Output of a DFT surrogate for known or invented materials (not calculations):

Crystal & Symmetry & Theory & Surface energy γ [J m⁻²] \\
\hline
Sr$_{7}$Ni$_{9}$ (001) & I4/mmm & ML-DFT-r2SCAN & 0.31 \\